None of the values below was calculated or measured; each is a machine-learned estimate of what the named method would yield. Some random noise has been added.

Property: interstitial binding energy (relative to the existing neutral cluster and a distant neutral interstitial, positive if bound); system: one iron atom in an interstitial position trapped by a dopant-vacancy complex of composition S4V in diamond cubic Si (Fd-3m); estimated HSE06 value: 1.2 eV.
As for Ni on Si's site next to interstitial Cu in diamond cubic Si (Fd-3m), the binding energy of the complex (isolated defects minus complex) for neutral defects with estimated HSE06 comes out at about 1.7 eV.
Going by estimated HSE06, the interstitial detachment energy (cost of moving the added interstitial far from the cluster, all species neutral) for diamond-cubic germanium containing one tungsten atom in an interstitial position attached to a vacancy with three Al on neighbouring lattice sites should be 3.2 eV.
Q: What is the estimated HSE06 binding energy for neutral defects (> 0 is attractive) for Sb on Si's site next to Y on Si's site in zinc-blende SiGe (F-43m, an ordered alloy)? A: about 1.06 eV.
Next is one molybdenum atom in an interstitial position attached to the vacancy-centred AsV cluster in diamond-cubic Ge (Fd-3m) (remark: all defects neutral), where estimated HSE06 puts the interstitial-to-cluster binding energy at about 3.2 eV.
For a single nickel interstitial bound to a complex of one vacancy and four Bi on adjoining lattice sites in silicon-I, the trapping energy (energy released when the neutral cluster binds one more neutral interstitial) at the estimated HSE06 level of theory is 0.39 eV.
For the binding energy E_b for neutral pair from neutral constituents (energy cost of separating the pair) of Si-site La complexed with Ge-site Se in zinc-blende SiGe (F-43m, chemically ordered alloy), estimated HSE06 yields 2.65 eV.
The estimated HSE06 value of the complex binding energy (positive = bound) for neutral defects for the Re–Zr complex (Re_{Ge}–Zr_{Ge}) in zinc-blende SiGe (an ordered alloy) is 0.80 eV.
The estimated HSE06 value of the complex binding energy (neutral defects, positive = bound) for Re on Ge's site next to Ru on Si's site in zinc-blende SiGe (F-43m, an ordered alloy) is about 1.30 eV.
For the complex formed when sulfur at an interstitial site joins a single Sb4V defect in diamond-cubic Ge (Fd-3m), estimated HSE06 gives the interstitial trapping energy (energy before capture minus energy after, neutral charge states throughout) as 0.5 eV.
For the complex binding energy (positive means attraction) for neutral pair from neutral constituents for the P_Si–O_i center in zinc-blende Si0.5Ge0.5 (compositionally ordered alloy), the estimated HSE06 value is about 0.7 eV.
Checked the estimated HSE06 binding energy (positive if they attract) (between neutral defects) for Alᵢ-Zn_Si in elemental silicon-I and got 2.7 eV.
In the case of a substitutional O impurity at the Si site complexed with a substitutional Pt impurity at the Ge site in zincblende Si0.5Ge0.5 (ordered mixed crystal), the binding energy E_b (neutral defects, energy released on pairing) from estimated HSE06 is 1.3 eV.
The table lists the estimated HSE06 attachment energy (one extra neutral interstitial joining a neutral cluster, positive if bound) for the Ti_i defect added to a vacant site bordered by one Mg in substitutional positions in Si as about 2.8 eV.
